# Neural-network predictions

formula  symmetry  functional  result
RbBaNbO4  P1  ML-r2SCAN meta-GGA  effective mass (holes) 7 m_e
Br4CsNaZn  P21/m  ML-r2SCAN+rVV10  effective mass (holes) 1.4 m_e
Ga3O6P  R-3  ML-r2SCAN+rVV10, averaged at 300 K  average effective mass of holes 1.9 m_e
F6Mg3MnO4  P3m1  ML-r2SCAN+U  effective mass (holes) 15 m_e
CeO16Zr7  P1  ML-r2SCAN meta-GGA  effective mass (holes) 3.2 m_e
AuCs  P213  ML-r2SCAN meta-GGA  effective mass (holes) 1.3 m_e
BiRh8Sb8Sc3Ta4  P-1  ML-r2SCAN meta-GGA  effective mass (holes) 1.2 m_e
YSNbO6  P-31c  ML-r2SCAN+U  effective mass (holes) 3 m_e